Estimates, from a fitted model

For each compound: ML-estimated atomic volume [Å^3]; ML-estimated characteristic Debye temperature [K]
NaVSi1.7C0.3O6, 10.84, 586
As1 Pt1 Sm1, 20.5, 245
ruthenium trioxide, 11.71, 437
ScGe4Au, 18.87, 285
Cs2 F6 H14 Si1 Te4, 16.94, 151
SbCS3NCl6, 25.3, 150
K4 N6 O12 W1, 15.47, 233
Ba2 Ca1 Na6 O16 P4, 13.21, 436
Ca6Mn2In7 [C2/m], 26.7, 238
NaRu2H8C2FeO6, 10.01, 358
InPt2 [Pnma], 16.50, 227
F12 Na2 O1 Zr3 [R-3m, no. 166], 12.39, 382
Rb1 S3 V3, 19.63, 287
As2 C8 K6 S6, 23.7, 198
Ga1 La3 Mo1 O9, 13.27, 389
O5 Te1, 14.80, 274
Bi2 Ni4 Zn1, 15.80, 212
Mo3 Rb2 Se12 Zr1, 29.0, 147
Cl18 Co1 Cs2 Li6 Pd4, 23.8, 189
Sb14 Sn1 Zn1, 30.2, 191
Na0.3Ag0.7NdSe2, 24.9, 216
Cs14 Ge16 Rh1, 38.1, 131
Co1 Dy1 Ge2, 17.43, 304
Hg2 Ni1 O6 W1, 12.50, 259
Ag3 Nb1 Te4, 30.9, 143
Au9 Ce2 Mn3 P7, 18.09, 200
Ge1 Nd2 P3, 22.7, 326
Hg1 Li2 Sb2, 22.6, 188
K3Zn0.96Mg0.04H5 [I4/mcm, no. 140], 17.80, 301
PCo2N, 10.06, 536
Dy6 O12 Se1, 13.26, 414
Ag1 H4 O9 P2 Pt1, 10.91, 289